Surrogate-model predictions

formula, functional, remark, W_sep [J m-2]
Ge3N4(10-10)/RbGeI3(110) junction, ML-predicted r²SCAN+rVV10, -, 1.1
Ta5N6(0001)/WSe2(0001) junction, ML-predicted r²SCAN+rVV10, this method failed a lab check: work of separation, 1.6
P4/nmm CuMnAs(100) on Pm-3m TbHg(110), ML-predicted r²SCAN+rVV10, -, 2.3
TaSe3(10-1)/Ti2C(111) junction, ML-predicted r²SCAN+rVV10, -, 3
Bi2Ir2O7(100)/ZnSiN2(010) junction, ML-predicted r²SCAN+rVV10, this method failed a lab check: work of separation, 2.1
K(110)–ZrSi2(001) interface, ML-predicted r²SCAN+rVV10, "this method has passed no lab check, and failed one on pairs that react", 0.9
Hf3Si2(111)/RbLuS2(10-11) junction, ML-predicted r²SCAN+rVV10, this method failed a lab check: work of separation, 1.2
NiSi(001)/HfSi(001) junction, ML-predicted r²SCAN+rVV10, -, 2.8
Zr2Ni(101)/ZrGe2(021) junction, ML-predicted r²SCAN+rVV10, -, 3.4
TiTc(100)/KCl(110) junction, ML-predicted r²SCAN+rVV10, this method failed a lab check: work of separation, 0.5
NiAl(110)/Ge3N4(10-10) junction, ML-predicted r²SCAN+rVV10, this method failed a lab check: work of separation, 2.3
Mo5Si3(110)/NbAu2(10-10) junction, ML-predicted r²SCAN+rVV10, -, 4.4
TiGe2(010)/ScAl3(111) junction, ML-predicted r²SCAN+rVV10, -, 2.3
HoHg(110)/BaS(100) junction, ML-predicted r²SCAN+rVV10, this method failed a lab check: work of separation, 0.9
CuZn(110)–YB-ended YB2(11−21) interface, ML-predicted r²SCAN+rVV10, "this method has passed no lab check, and failed one on pairs that react", 2.6
R-3m AgScO2(11-20) on Pmc21 AlGaN2(010) [wurtzite (10-10)], ML-predicted r²SCAN+rVV10, -, 2.2
Pb(001)–Zr-ended CaZrO3(010) interface, ML-predicted r²SCAN+rVV10, this method failed a lab check: a work of adhesion's change between two substrates, 0.5
Ag2GeO3(001)/BaSe(100) junction, ML-predicted r²SCAN+rVV10, -, 1.1
Mn3Ga(001)/tetragonal YSi2(101) junction, ML-predicted r²SCAN+rVV10, -, 3
SrS(100)/BaS3(100) junction, ML-predicted r²SCAN+rVV10, -, 0.4
Y2C(0001)/Hf2N2S(01-11) junction, ML-predicted r²SCAN+rVV10, this method failed a lab check: work of separation, 1.9
RuAl(110)–α-cristobalite-structured SiO2(111) interface, ML-predicted r²SCAN+rVV10, this method failed a lab check: a work of adhesion's change between two substrates, 1
Pm-3m TaIr3(100) on P4/mmm CuAu(101), ML-predicted r²SCAN+rVV10, -, 4
Cmcm Pd3S(001) on I-42d CuAlS2(110), ML-predicted r²SCAN+rVV10, this method failed a lab check: work of separation, 1.3